Rough figures, taken from calculations and perturbed at random

Si-I, S_Si-Cl_i pair / approximate HSE06 / binding energy (positive if they attract) (S_Si(0) + Cl_i(0) → S_Si–Cl_i(0)): 2.28 eV
β-Si3N4, Al on Si's site next to Ti on Si's site / approximate HSE06 / pair binding energy (Al_Si(-1) + Ti_Si(0) → Al_Si–Ti_Si(-1)): 0.3 eV